Predictions of a model fitted to DFT (not first-principles results)

When C$_{13}$H$_{20}$InBrO$_{2}$ (P$\bar{1}$) is calculated with ML-r2SCAN+rVV10, the estimated band gap is 3.61 eV.

We ran ML-DFT (r2SCAN) on BEu$_{3}$Ge$_{6}$Pt$_{6}$Y$_{3}$ (P$\bar{4}$m2) and found that its estimated band gap is 0.00 eV.